Rough figures, taken from calculations and perturbed at random.

Here the conduction-band offset (top layer minus the bottom layer) for the 2D heterostructure MoTe<sub>2</sub>/antimonene is given by approximate r²SCAN+rVV10 with HSE06 band edges as -0.04 eV.
The approximate r²SCAN+rVV10 with HSE06 band edges functional places the conduction-band offset (top layer minus the bottom layer) for the 2D heterostructure MgAl<sub>2</sub>S<sub>4</sub>/ZrNCl at about 1.28 eV.
The approximate r²SCAN+rVV10 with HSE06 band edges result for the conduction-band offset (top layer minus the bottom layer) of the 2D heterostructure MoTeS/CdI<sub>2</sub> is about -1.34 eV.
Note on BiOCl on MoSeTe: conduction-band offset (top layer minus the bottom layer) with approximate r²SCAN+rVV10 with HSE06 band edges is about -1.38 eV.
The approximate r²SCAN+rVV10 with HSE06 band edges result for the conduction-band offset (top layer minus the bottom layer) of the 2D heterostructure InSe/ZrNI is -0.13 eV.
The approximate r²SCAN+rVV10 with HSE06 band edges conduction-band offset (top layer minus the bottom layer) for the 2D heterostructure Mo<sub>0.5</sub>W<sub>0.5</sub>Se<sub>2</sub>/HfSe<sub>2</sub> is 0.61 eV.
We report the approximate r²SCAN+rVV10 with HSE06 band edges conduction-band offset (top layer minus the bottom layer) for the 2D heterostructure In2Se3-tet/SnSe as -0.7 eV.
Checked the approximate r²SCAN+rVV10 with HSE06 band edges conduction-band offset (top layer minus the bottom layer) for the 2D heterostructure SnS/WSi<sub>2</sub>N<sub>4</sub> and got about 0.00 eV.
In the case of the 2D heterostructure HfSSe/WSSe, the conduction-band offset (top layer minus the bottom layer) from approximate r²SCAN+rVV10 with HSE06 band edges is about -1.65 eV.
According to approximate r²SCAN+rVV10 with HSE06 band edges, the conduction-band offset (top layer minus the bottom layer) for the 2D heterostructure SnO/BiOCl equals 2.50 eV.
For PbI2 on PtSeTe, the conduction-band offset (top layer minus the bottom layer) at the approximate r²SCAN+rVV10 with HSE06 band edges level of theory is about -0.8 eV.
The table lists the approximate r²SCAN+rVV10 with HSE06 band edges conduction-band offset (top layer minus the bottom layer) for PtSTe on HfSe2 as about 0.77 eV.
Approximate r²SCAN+rVV10 with HSE06 band edges | PtSSe on PtTeS | conduction-band offset (top layer minus the bottom layer) | about 1.4 eV
In the case of the 2D heterostructure TeO<sub>2</sub>/MoTe<sub>2</sub>, the conduction-band offset (top layer minus the bottom layer) from approximate r²SCAN+rVV10 with HSE06 band edges is 0.6 eV.
Approximate r²SCAN+rVV10 with HSE06 band edges predicts the conduction-band offset (top layer minus the bottom layer) for the 2D heterostructure CdBr<sub>2</sub>/In2Se3-tet to be 0.53 eV.
Approximate r²SCAN+rVV10 with HSE06 band edges predicts the conduction-band offset (top layer minus the bottom layer) for the 2D heterostructure WTeS/MgPSe<sub>3</sub> to be -0.9 eV.
